At the ML-r²SCAN+rVV10 with HSE06 band edges level, substitutional F on the S site (F_S) in BiInTeS₂ (space group #11) (remark: further charges may be stable) shows a trap level Et − Ev (0/+1) of 1.52 eV.